Machine-learning estimates, not calculations

At the ML-predicted r²SCAN+rVV10 level, TiSi2(010) [Cmcm]/SnSe(100) [Pnma] (remark: this method failed a lab check: work of separation) shows an interfacial work of separation of 1.45 J/m^2. According to ML-predicted r²SCAN+rVV10, Cmcm YGe(010) on Cmc21 Si2N2O(010) (remark: this method failed a lab check: work of separation) has an interfacial work of separation of 2.1 J/m^2.